Estimated by a model fitted to DFT

{"compound": "gallium antimonide", "system": "molybdenum dopant on a gallium site paired with interstitial gallium", "method": "ML-DFT-HSE06", "binding energy (positive if they attract) (Fermi level at mid-gap) [eV]": 0.63}
{"compound": "diamond-cubic Ge", "space_group": "Fd-3m", "system": "Ag on Ge's site next to P on Ge's site", "method": "ML-DFT-HSE06", "binding energy (positive if they attract) (Ag_Ge(-1) + P_Ge(+1) → Ag_Ge–P_Ge(0)) [eV]": 0.87}
{"compound": "beta-gallium(III) oxide", "space_group": "C2/m, no. 12", "system": "zinc dopant on a gallium site paired with a fluorine interstitial", "method": "estimated DFT-HSE06", "binding energy (positive if they attract) (between neutral defects) [eV]": 0.66}
{"compound": "beta-silicon nitride", "system": "nitrogen divacancy", "method": "surrogate DFT-HSE06", "binding energy (positive if they attract) (v_N(-2) + v_N(-2) → v_N–v_N(-4)) [eV]": -0.06}
{"compound": "gallium arsenide", "system": "molybdenum dopant on a gallium site paired with a lithium interstitial", "method": "ML-predicted DFT-HSE06", "binding energy (positive if they attract) (Fermi level at the conduction band's bottom) [eV]": 0.57}
{"compound": "4H-SiC", "space_group": "P63mc", "system": "N on C's site next to Ti on C's site", "method": "estimated DFT-HSE06", "binding energy (positive if they attract) (N_C(+1) + Ti_C(+1) → N_C–Ti_C(+2)) [eV]": -0.04}
{"compound": "monoclinic HfO2", "space_group": "P21/c", "system": "W on Hf's site next to interstitial Cu", "method": "ML-DFT-HSE06", "binding energy (positive if they attract) (W_Hf(+2) + Cu_i(+1) → W_Hf–Cu_i(+3)) [eV]": -0.03}
{"compound": "aluminum nitride", "system": "aluminum-on-nitrogen antisite paired with an yttrium dopant on an aluminum site", "method": "ML-predicted DFT-HSE06", "binding energy (positive if they attract) (between neutral defects) [eV]": 0.52}